Surrogate-model predictions

* monoclinic HfO2 in P21/c, B at a Hf site next to a La_Hf substitution: surrogate HSE06 fixed-charge binding energy (q = -1) 1.27 eV
* 4H-SiC, interstitial Li beside a vacancy on the Si site: ML-predicted HSE06 binding energy (positive if they attract) (between neutral defects) 4.27 eV